Surrogate-model predictions

crystal	space group	functional	average electron effective mass [m_e]
CeSI2	R3m	ML-r²SCAN+rVV10	30
C8H18F6O6P2Pd2	R-3m	ML-r²SCAN+rVV10	10.6
SiGeSbOsO7	P-1	ML-r²SCAN+rVV10	4.6
C3H11I3InNSi	P21/c	ML-r²SCAN+rVV10	0.92
K3NiO2	P41212	ML-r2SCAN meta-GGA	12.1
C18H28N2Ge2	P-1	ML-r²SCAN+rVV10	4.2
BaCeAgTe3	Cmcm	ML-r²SCAN+rVV10	2.18
Ba6Se5S	C2/m	ML-r²SCAN+rVV10	0.42
Rb2LiPaTe4	P2/m	ML-r²SCAN+rVV10	9.3
Al4Zn6SiTe14	Ibam	ML-r²SCAN+rVV10	0.53
NaMn2HPbBr5Cl3	C2/c	ML-r²SCAN+U+rVV10	2.34
Ca2WTeO8	P2/c	ML-r2SCAN meta-GGA	2.16
Cs2KBi2Cl9	P321	ML-r²SCAN+rVV10	0.74
Cs2I2Cl2O11	P2_1/c	ML-r2SCAN meta-GGA	1.97
SrAcInS4	P2_1/m	ML-r²SCAN+rVV10	0.55
K2MoO2S2 (potassium dithiomolybdate)	C2/c	ML-r²SCAN+rVV10	1.87
C13H8Br2O5	P-1	ML-r²SCAN+rVV10	6.8
Zr2TiSe6	C222_1	ML-r²SCAN+rVV10	0.81
RbTl7Pd16F40	P2_1	ML-r2SCAN meta-GGA	10.2
KMnCl3·2H2O	P-1	ML-r²SCAN+U	0.44
Li2GaScTe4	I-4	ML-r²SCAN+rVV10	1.23
Ba3AlAs3	Pnma	ML-r2SCAN meta-GGA	0.52
Tl2HfI2F4	C2/m	ML-r²SCAN+rVV10	0.85
Ba2BeSb2	Ibam	ML-r²SCAN+rVV10	0.48
C12H19NOZn	P-1	ML-r2SCAN meta-GGA	5.9
CuC5Se2H5I	Pma2	ML-r²SCAN+rVV10	3.6
Sr2CaLa6Co3O18	P1	ML-r²SCAN+U	19.6
W3MoSe4S4	P3m1	ML-r²SCAN+rVV10	0.52
KBa2TcH6	Fdd2	ML-r2SCAN meta-GGA	1.35
CaMg9Mn6FeSiO19	Cm	ML-r²SCAN+U	0.44
VZnIn2F6	Fm-3m	ML-r2SCAN meta-GGA	0.45
K2Hf3O7	P2_1/m	ML-r2SCAN meta-GGA	1.18